Task: estimate the ML-r2SCAN result for La₃Pt₄Si₄ (space group Immm, #71).
Answer: reflectance at 450 nm 37 %

Q: What does ML-r2SCAN give for Y₂MgGa₉ (space group P4/mmm, #123)?
A: The reflectance at 450 nm is 77 %.

Task: estimate the ML-r2SCAN result for Zr4TlC2Te (space group P-6m2).
Answer: reflectance at 450 nm 41 %

Task: estimate the ML-r2SCAN result for YScIn₆Pt₂₄ (space group Cmmm, #65).
Answer: reflectance at 450 nm 61 %

Q: What does ML-r2SCAN give for Sc3Ag5 (space group P-62m)?
A: The reflectance at 450 nm is 46 %.

Q: What does ML-r2SCAN give for Al₇Ni₂Mo₂Pd₃ (space group Cmcm, #63)?
A: The reflectance at 450 nm is 47 %.

Task: estimate the ML-r2SCAN result for LaPdAuSn2 (space group P21/m).
Answer: reflectance at 450 nm 45 %

Task: estimate the ML-r2SCAN result for Sr₂AuSi₃ (space group Fmmm, #69).
Answer: reflectance at 450 nm 43 %

Q: What does ML-r2SCAN give for FeNi12Ge3 (space group Im-3m)?
A: The reflectance at 450 nm is 62 %.

Task: estimate the ML-r²SCAN+rVV10 result for La₃Ir₂ (space group R3̄m, #166).
Answer: reflectance at 450 nm 47 %

Q: What does ML-r2SCAN give for Ca₂Mn₃ZnGa₄ (space group P4̄m2, #115)?
A: The reflectance at 450 nm is 50 %.

Task: estimate the ML-r²SCAN+rVV10 result for RhHfSe (space group P3m1, #156).
Answer: reflectance at 450 nm 39 %